Estimates for ideal, clean interfaces

surrogate r2SCAN+rVV10 run on Ti₂N(101) (anti-rutile structure) with a Fe(110) overlayer (remark: this method has passed no lab check, and failed one on pairs that react) finished: W_sep = 3.4 J/m²
surrogate r2SCAN+rVV10 run on hexagonal Ti₅Si₃(0001) on trigonal SiTe₂(0001) finished: W_sep = 2.7 J/m²